## bcc Ta, Rh in dilute solid solution
ML-DFT (r2SCAN) results
enthalpy of dissolution of the solute from its elemental form: -1.49 eV

## Ni(001)–Ti5Si3(10−10) interface
ML-r²SCAN+rVV10 results
remark: this method failed a lab check
work of separation W_sep: 4.78 J/m²

## As1 Cu1 Ge1 S1 (R3m, #160), Cd on the Cu site, in the growth that favours it most
ML-r²SCAN with HSE06 band edges results
remark: further charges may be stable
energy of defect formation with the Fermi level at the gap centre: 0.66 eV

## Al2 Te7 (01-12) (R3m, #160)
ML-DFT (r2SCAN) results
surface energy σ: 0.15 J/m²

## Ni1 Rh1 Zn5 (001) (P4/mmm, #123)
ML-DFT (r2SCAN) results
work function: 3.95 eV

## Y2RhIrGa4 (P-6)
ML-DFT (r2SCAN) results
shear elastic modulus: 36.9 GPa

## InAs/GaSb0.5As0.5 heterojunction grown on In0.3125Ga0.6875Sb(001)
ML-HSE06 with spin–orbit coupling results
remark: this method failed a lab check
conduction band offset Ec(GaAs0.5Sb0.5) − Ec(InAs): 0.37 eV

## Ag1 As1 Se3 (Pca21, #29)
ML-r²SCAN+rVV10 results
hole effective mass: 1.33 m0

## Ba2ZnO3 (Pnma)
ML-DFT (r2SCAN) results
predicted energy band gap: 3.17 eV

## Dy2SiO5 (C2/c), interstitial Dy, in the growth that favours it most
ML-r²SCAN with HSE06 band edges results
remark: further charges may be stable
energy of defect formation with the Fermi level at the gap centre: 1.89 eV

## Ba1 Cu4 O5 (P4/m, #83)
ML-PBEsol+U results
electronic dielectric constant: 7.43

## amorphous Pb63Si37 oxide
ML-r²SCAN+rVV10 results
remark: a learned potential made the glass
Young's modulus: 38.5 GPa

## RhZn2In2Bi2 (C2/m)
ML-DFT (r2SCAN) results
shear elastic modulus: 17.7 GPa

## La(001)–LaB6(111) interface
ML-r²SCAN+rVV10 results
remark: this method failed a lab check
work of separation W_sep: 1.99 J/m²

## HfGeOx glass (Hf:Ge = 96:4)
ML-r²SCAN with HSE06's shift results
remark: a learned potential made the glass; this method failed a lab check
predicted E_Tauc: 5.42 eV

## amorphous Zn59W23Si18 oxide
ML-r²SCAN with HSE06's shift results
remark: a learned potential made the glass; this method failed a lab check
predicted E_Tauc: 4.17 eV

## Te0.58Si0.39Ge0.03 glass
ML-r²SCAN+rVV10 results
remark: a learned potential made the glass
Young's modulus: 21.5 GPa

## Ga1 Li1 (Fd-3m, #227)
ML-DFT (r2SCAN) results
shear elastic modulus: 39.3 GPa

## CsTh2AsP2 (C2/m)
ML-r²SCAN+rVV10 results
shear elastic modulus: 25.1 GPa

## CrB on AlSb(110)
ML-r²SCAN with HSE06 band edges results
remark: this method failed a lab check
n-type barrier height: 0.78 eV

## Co8 Cu1 Y3 (R3m, #160)
ML-DFT (r2SCAN) results
predicted energy band gap: 0.00 eV

## monolayer ZrSe2 in contact with Ir(111)
ML-r²SCAN+rVV10 results
unrelaxed work of adhesion: 1.40 J/m²

## La1 N6 P3 (Pa-3, #205), O on the P site
ML-hybrid DFT (HSE06) results
remark: further charges may be stable
transition level ε(0/−) measured from the VBM: 2.29 eV

## As1 N1 Th2 (10-14) (R-3m, #166)
ML-DFT (r2SCAN) results
surface energy σ: 0.96 J/m²